Neural-network predictions

Ba3InN (Pm-3m)
functional: ML-DFT-r2SCAN
plasma frequency: 2.52 eV